Neural-network predictions for known or invented materials

We ran ML-r2SCAN+rVV10 on Bi(IO₃)(SeO₃) (P2₁/c) and found that its me* is 1.27 m0.
When Ba₂LuRuO₆ (P1) is calculated with ML-r²SCAN, the me* is 1.35 m0.
We ran ML-HSE06 with spin-orbit coupling where it matters, over all directions on K₄Pr₂Se₂S₅ (P2) and found that its me* is 0.55 m0.
When RbBaBiF₆ (Cc) is calculated with ML-r2SCAN+U, the me* is 2.60 m0.